Al8Lu16N32Sc7Y (Cmm2, no. 35)
functional: ML-r²SCAN
formation energy: -1.86 eV per atom

Sr2Mo (I4/mcm)
functional: ML-r2SCAN+rVV10
G-modulus: 12.8 GPa

Bi2Lu6W (P-62m, no. 189)
functional: ML-r2SCAN, quasi-harmonic to first order
direction-averaged linear expansion coefficient α_L(300 K) computed with the r2SCAN functional: 11.1 ppm/K

Ca9Pd (P-31m, no. 162), (10-10) surface
functional: ML-RPBE
RPBE adsorption energy of CO: -1.23 eV

NaS4Sc8 (I4/m, no. 87), (110) surface
functional: ML-r²SCAN
γ_surf: 0.89 J/m²

a-Se0.53Te0.44Bi0.03
functional: ML-r2SCAN+rVV10
remark: a learned potential made the glass
mass density ρ_m: 5.16 g/cm3

Al2HgS4 (Fddd, no. 70), aluminum-on-mercury antisite (Al_Hg), growth conditions most conducive to defect formation
functional: ML-r2SCAN with HSE06 band edges
remark: further charges may be stable
defect formation energy with E_F halfway between the VBM and CBM: 0.16 eV

H3C3NO2 (P-1, no. 2), vacant nitrogen site (Va_N)
functional: ML-DD-RSH-CAM
remark: further charges may be stable
trap level E_t − E_v (1+/0): 1.99 eV

a-Al0.48Sc0.33Mg0.19Ox
functional: an ML model of a learned potential
ρ_mass: 3.27 g/cm3

FeN3TiZr3 (R-3m, no. 166)
functional: ML-r²SCAN
G-modulus: 122 GPa

Ag7S6Ta (Pc, no. 7), cadmium substituting for silver (Cd_Ag), growth conditions most conducive to defect formation
functional: ML-r2SCAN with HSE06 band edges
remark: further charges may be stable
defect formation energy with E_F halfway between the VBM and CBM: 0.36 eV

spinel-type dilithium molybdate
functional: ML-r²SCAN
low-frequency dielectric constant: 9.6